- orthorhombic potassium cobalt oxide K3CoO4 in Fmm2: ML-r2SCAN+U and HSE06 elastic tensor component C12 26 GPa